Crystal  Functional  Density ρ [g/cm³]
amorphous Ge47Se53  an ML model of a learned potential  4.6
amorphous S59Sr28Sc13 oxide  an ML model of a learned potential  3.4
non-crystalline Ge11As8Te81  an ML model of a learned potential  5.5
non-crystalline Ge48Si12Se27S13  an ML model of a learned potential  4.0
amorphous As54Sb8Se38  an ML model of a learned potential  4.5
non-crystalline Ga36Sb31Te33  an ML model of a learned potential  5.4
non-crystalline As21Ge10Si10Se40S19  an ML model of a learned potential  3.4
non-crystalline Si0.73Sr0.27O1.28N0.3  an ML model of a learned potential  3.1
non-crystalline Ge18S65Te17  an ML model of a learned potential  3.1
non-crystalline Si55Se45  an ML model of a learned potential  3.2
non-crystalline As32S49Te19  an ML model of a learned potential  3.7
non-crystalline Al0.47Si0.46La0.07O0.92N0.54  an ML model of a learned potential  3.2
non-crystalline 75.8SiO2–21.7La2O3–2.5Y2O3 (mol%)  an ML model of a learned potential  3.9
amorphous Si31Sn19As6Te44  an ML model of a learned potential  4.9
amorphous Si29Ge14Sb10S40Se7  an ML model of a learned potential  2.8
amorphous Si78Sc17La5 oxide  an ML model of a learned potential  2.6
non-crystalline Si0.52Ta0.48O1.92N0.213  an ML model of a learned potential  4.6
non-crystalline 86.8SiO2–9.9Al2O3–3.3TiO2 (mol%)  an ML model of a learned potential  2.2
non-crystalline 45.1La2O3–31.9Y2O3–23SiO2 (mol%)  an ML model of a learned potential  5.4
non-crystalline Si0.56Y0.44O1.083N0.464  an ML model of a learned potential  3.9
non-crystalline 58.7Al2O3–26.4MgO–6.6Sc2O3–8.3SiO2 (mol%)  an ML model of a learned potential  2.9
amorphous Si21S73Te6  an ML model of a learned potential  2.0
non-crystalline 71.4Y2O3–21.4SiO2–7.1La2O3 (mol%)  an ML model of a learned potential  4.9
non-crystalline Sb19Ga3Te50S28  an ML model of a learned potential  5.1